Estimated by a model fitted to DFT

{"formula": "Pm-3m Ti3AlC(100) on R-3c AlF3(11-20)", "xc": "ML-r²SCAN+rVV10", "remark": "this method failed a lab check: work of separation", "work of separation [J/m2]": 0.98}
{"formula": "cubic ZrRh3(110)/orthorhombic LaScO3(001) interface", "xc": "ML-r²SCAN+rVV10", "remark": "this method failed a lab check: work of separation", "work of separation [J/m2]": 2.23}
{"formula": "trigonal TiSe2(0001)/hexagonal Mo2GaC(10-12) interface", "xc": "ML-r²SCAN+rVV10", "work of separation [J/m2]": 1.32}
{"formula": "half-Heusler LiAlSi(110)/cubic C(110) interface", "xc": "ML-r²SCAN+rVV10", "work of separation [J/m2]": 3.46}
{"formula": "SiO2(100) [I-42d]/layered LiNbO2(0001) interface", "xc": "ML-r²SCAN+rVV10", "work of separation [J/m2]": 1.27}
{"formula": "rhombohedral RhF3(01-12)/orthorhombic SrCaGe(001) interface", "xc": "ML-r²SCAN+rVV10", "work of separation [J/m2]": 2.89}
{"formula": "fcc Al(100)/rhombohedral HgIn(01-12) interface", "xc": "ML-r²SCAN+rVV10", "work of separation [J/m2]": 1.34}
{"formula": "B2 TiRe(100)/orthorhombic SrRuO3(100) interface", "xc": "ML-r²SCAN+rVV10", "work of separation [J/m2]": 3.51}